- amorphous Si–La–O–N (35.2 at.% Si, 3.9 at.% La, 30.5 at.% O and 30.5 at.% N): ML-r2SCAN+rVV10 (remark: a learned potential made the glass) Young's modulus of elasticity 144 GPa